{"formula": "KTlBa₂I₆", "sg": "R3", "xc": "ML-r2SCAN+rVV10 shifted to the HSE06 gap", "predicted absorption onset energy minus bandgap [eV]": 0.081}
{"formula": "Ca2MgWN4", "sg": "Pmn21", "xc": "ML-r2SCAN shifted to the HSE06 gap", "predicted absorption onset energy minus bandgap [eV]": 0.251}
{"formula": "Al₂Se₅", "sg": "P3̄", "xc": "ML-r2SCAN+rVV10 shifted to the HSE06 gap", "predicted absorption onset energy minus bandgap [eV]": 0.295}
{"formula": "CsGeSe2", "sg": "C2/m", "xc": "ML-r2SCAN+rVV10 shifted to the HSE06 gap", "predicted absorption onset energy minus bandgap [eV]": 0.208}
{"formula": "RbCuF₄", "sg": "P2₁/c", "xc": "ML-r2SCAN shifted to the HSE06 gap", "predicted absorption onset energy minus bandgap [eV]": 0.067}
{"formula": "Cd(H₂AsO₂)₂", "sg": "C2/c", "xc": "ML-r2SCAN+rVV10 shifted to the HSE06 gap", "predicted absorption onset energy minus bandgap [eV]": 0.172}
{"formula": "Cs₂AgScF₆", "sg": "Fm3̄m", "xc": "ML-r2SCAN shifted to the HSE06 gap", "predicted absorption onset energy minus bandgap [eV]": 0.956}
{"formula": "C₁₃H₉AlNpCl₆N", "sg": "P1̄", "xc": "ML-r2SCAN+rVV10 shifted to the HSE06 gap", "predicted absorption onset energy minus bandgap [eV]": 0.093}
{"formula": "NH4KBr2", "sg": "I41/amd", "xc": "ML-r2SCAN shifted to the HSE06 gap", "predicted absorption onset energy minus bandgap [eV]": 0.049}
{"formula": "Rb2TlYF6", "sg": "P21/c", "xc": "ML-r2SCAN shifted to the HSE06 gap + spin-orbit coupling", "predicted absorption onset energy minus bandgap [eV]": 0.095}
{"formula": "Nb₂S₅", "sg": "Cm", "xc": "ML-r2SCAN shifted to the HSE06 gap", "predicted absorption onset energy minus bandgap [eV]": 0.137}
{"formula": "K₄Zr₂AtH₃I₆Br₂", "sg": "Cm", "xc": "ML-r2SCAN+rVV10 shifted to the HSE06 gap", "predicted absorption onset energy minus bandgap [eV]": 0.145}
{"formula": "Ba₂PaScAs₄", "sg": "P2/m", "xc": "ML-r2SCAN+rVV10 shifted to the HSE06 gap", "predicted absorption onset energy minus bandgap [eV]": 0.296}
{"formula": "ThAs₁₉Os₄Pb₇Au₇", "sg": "F4̄3m", "xc": "ML-r2SCAN shifted to the HSE06 gap", "predicted absorption onset energy minus bandgap [eV]": 0.343}
{"formula": "TiV₃Co₃IO₁₆", "sg": "P2₁/c", "xc": "ML-r2SCAN+U shifted to the HSE06 gap", "predicted absorption onset energy minus bandgap [eV]": 0.082}
{"formula": "SrUO₂(TeO₃)₂", "sg": "C2/m", "xc": "ML-r2SCAN+rVV10 shifted to the HSE06 gap", "predicted absorption onset energy minus bandgap [eV]": 0.295}
{"formula": "Rb₄Li₄Th₄Te₇Se₅", "sg": "P1", "xc": "ML-r2SCAN+rVV10 shifted to the HSE06 gap", "predicted absorption onset energy minus bandgap [eV]": 0.381}
{"formula": "KNaHgSe₂", "sg": "P2/c", "xc": "ML-r2SCAN+rVV10 shifted to the HSE06 gap", "predicted absorption onset energy minus bandgap [eV]": 0.327}
{"formula": "Cs3TlCe2Se6", "sg": "C2/m", "xc": "ML-r2SCAN+rVV10 shifted to the HSE06 gap", "predicted absorption onset energy minus bandgap [eV]": 0.188}
{"formula": "strontium chloride", "sg": "Pbca", "xc": "ML-r2SCAN shifted to the HSE06 gap", "predicted absorption onset energy minus bandgap [eV]": 0.133}
{"formula": "CaPd(GaO₃)₂", "sg": "Pmm2", "xc": "ML-r2SCAN shifted to the HSE06 gap", "predicted absorption onset energy minus bandgap [eV]": 0.375}
{"formula": "Ba₂PtH₄", "sg": "Pnma", "xc": "ML-r2SCAN+rVV10 shifted to the HSE06 gap", "predicted absorption onset energy minus bandgap [eV]": 0.194}
{"formula": "Sr₃Zr₂TiN₆", "sg": "C2/m", "xc": "ML-r2SCAN shifted to the HSE06 gap", "predicted absorption onset energy minus bandgap [eV]": 0.650}
{"formula": "NH₄Cu(HSO₃)₂Cl", "sg": "Pnma", "xc": "ML-r2SCAN shifted to the HSE06 gap", "predicted absorption onset energy minus bandgap [eV]": 0.066}
{"formula": "YAg(WO4)2", "sg": "P-3m1", "xc": "ML-r2SCAN shifted to the HSE06 gap", "predicted absorption onset energy minus bandgap [eV]": 0.142}
{"formula": "germanium disulfide", "sg": "I4̄2d", "xc": "ML-r2SCAN shifted to the HSE06 gap + spin-orbit coupling", "predicted absorption onset energy minus bandgap [eV]": 0.239}
{"formula": "Ba₂Se₃", "sg": "I4₁md", "xc": "ML-r2SCAN+rVV10 shifted to the HSE06 gap", "predicted absorption onset energy minus bandgap [eV]": 0.125}
{"formula": "MgMoTe₃O₁₂", "sg": "P2", "xc": "ML-r2SCAN shifted to the HSE06 gap", "predicted absorption onset energy minus bandgap [eV]": 0.284}
{"formula": "La2HfO6", "sg": "Immm", "xc": "ML-r2SCAN shifted to the HSE06 gap", "predicted absorption onset energy minus bandgap [eV]": 0.321}
{"formula": "C₇H₄Al₂N₆", "sg": "P2₁2₁2₁", "xc": "ML-r2SCAN+rVV10 shifted to the HSE06 gap", "predicted absorption onset energy minus bandgap [eV]": 0.049}
{"formula": "Na₂NpI₄Cl₂", "sg": "C2/m", "xc": "ML-r2SCAN+rVV10 shifted to the HSE06 gap", "predicted absorption onset energy minus bandgap [eV]": 0.183}
{"formula": "BaMgCa₂Sb₂O", "sg": "I4mm", "xc": "ML-r2SCAN+rVV10 shifted to the HSE06 gap", "predicted absorption onset energy minus bandgap [eV]": 0.218}